Estimates, from a fitted model

Columns: ML-estimated Debye θ [kelvins]; ML-estimated bulk modulus B [GPa]; ML-estimated atomic volume [Å³]
SmPdSi, 270 114 19.82
Sr0.5Lu0.5Ni0.68Si3.13, 460 103 17.25
MoPS3, 280 40.5 19.47
Fe$_{0.43}$Au$_{0.57}$, 220 145 15.16
Li$_{0.3}$Ta$_{0.4}$Nb$_{0.6}$S$_2$, 300 75 18.22
CdCu2, 260 107 14.36
CeGa$_5$Ir, 310 105 18.56
Al$_{1.036}$Co$_{0.1832}$Pt$_{0.046}$Ni$_{0.7328}$, 490 162 12.26
Eu2Os2O7, 400 197 12.30
Pb$_2$ZnO$_3$, 200 40.5 17.28
LiY$_{12}$Ru$_4$, 230 58 26.1
CeSnPt$_2$, 200 123 21.0
LaAlAsO$_{0.94}$F$_{0.06}$, 300 80 19.73
Hf4.7Sn0.3C4O, 460 223 12.84
LuGe2Br2, 180 28.3 26.6
hexagonal Mn$_{0.86}$In$_{0.14}$ (P6$_3$/mmc, No. 194), 360 98 14.09